Output of a DFT surrogate for possibly hypothetical materials (not first-principles results):

Q: What does ML-DFT (r2SCAN) give for a Re3Co electrode on a-HfO2 (remark: a learned potential made the glass; this method failed a lab check)?
A: The effective work function is 4.18 eV.

Task: estimate the ML-r²SCAN and r²SCAN+rVV10 result for orthorhombic CsTl3P7 (Pmc21, no. 26).
Answer: static dielectric constant 15.1

Task: estimate the ML-r²SCAN+U result for Pd3Al(BO3)3 (R-3) (at 300 K).
Answer: isotopically pure lattice thermal conductivity 15.6 W/(m K)

Task: estimate the ML-r²SCAN+rVV10 result for the monoclinic La2ZnZrO6(001) surface (P21/c, no. 14) (from the bulk band edges).
Answer: ionization energy 4.98 eV

Task: estimate the ML-r²SCAN+rVV10 result for monoclinic Nd2SnGeSO9 (P21/c, no. 14) (remark: 4f levels left out).
Answer: estimated band gap 3.87 eV

Q: What does ML-r²SCAN with HSE06 band edges give for ScGa in contact with AlGaSb2 (110) (remark: this method failed a lab check)?
A: The electron barrier is 0.31 eV.

Q: What does ML-DFT (r2SCAN) give for orthorhombic TaMg14Ge (Amm2, no. 38)?
A: The formation energy is 0.05 eV per atom.

Q: What does ML-DFT (r2SCAN) give for Vac_Zr^{0} in orthorhombic ordered SrZr0.5Ti0.5O3 (Ibam, no. 72) (Zr-rich growth conditions)?
A: The formation energy is 15.11 eV.

Q: What does ML-DFT (r2SCAN) give for glassy Mg0.72Ta0.24Si0.04O1.4 (remark: a learned potential made the glass)?
A: The estimated gap with tail states is 3.92 eV.

Task: estimate the ML-r²SCAN+rVV10 with HSE06 band edges result for cubic strontium sulfide (100)/monoclinic lanthanum oxyorthosilicate (10-1).
Answer: valence offset (film less substrate) 1.62 eV

Task: estimate the ML-r²SCAN+rVV10 result for gold (001) in contact with wurtzite-structured aluminum nitride (10−10) (remark: this method failed a lab check).
Answer: work of separation 1.90 J/m²

Task: estimate the ML-r²SCAN+U result for monoclinic LiGd2TiPd2WO12 (P21/c, no. 14).
Answer: formation energy -2.39 eV per atom